{"formula": "W3Fe on a-Al2O3", "xc": "ML-r2SCAN", "remark": "a learned potential made the glass; this method failed a lab check", "effective work function [eV]": 4.1}
{"formula": "La3In in contact with 4H-SiC(000-1)", "xc": "ML-r2SCAN with HSE06 band edges", "remark": "this method failed a lab check", "electron barrier [eV]": 2.1}
{"formula": "Sc5Si3 in contact with Si(001), with Hf segregated at the interface", "xc": "ML-r2SCAN", "interface energy [J/m²]": 0.6}
{"formula": "P21/c NdS2(100) on I-4 Cu2ZnSnS4(001), fit 2", "xc": "ML-r2SCAN+rVV10 with HSE06 band edges", "remark": "4f levels left out", "valence offset (film less substrate) [eV]": -0.5}
{"formula": "glassy Se46Sb31As17Ga6", "xc": "an ML model of a learned potential", "density [g/cm³]": 5.1}
{"formula": "MgCo3GePt9", "sg": "I-4m2", "xc": "ML-r2SCAN", "mean linear thermal expansion at 300 K [ppm/K]": 11}
{"formula": "Sn31Co5Na12", "sg": "C2", "xc": "ML-r2SCAN", "estimated band gap [eV]": 0.0}
{"formula": "Bi", "sg": "R-3m", "case": "dilute Al impurity", "xc": "ML-r2SCAN+rVV10", "heat of solution from its element [eV]": 0.8}
{"formula": "HoRbI4", "sg": "C2/c", "case": "(33-1) surface", "xc": "ML-r2SCAN+rVV10", "surface energy [J/m2]": 0.2}
{"formula": "amorphous Zr55Ti27Hf14Nb4 oxide", "xc": "ML-r2SCAN+rVV10", "remark": "a learned potential made the glass", "formation energy [eV/atom]": -3.5}
{"formula": "GaAs0.5Sb0.5/AlAs0.1875Sb0.8125 heterojunction grown on GaSb(001)", "xc": "ML-HSE06 + SOC", "remark": "this method failed a lab check", "electron barrier from the first layer into the second [eV]": 0.8}
{"formula": "AgMgSiTe3", "sg": "P-31m", "case": "(0001) surface, from the bulk band edges", "xc": "ML-r2SCAN", "ionization potential [eV]": 4.8}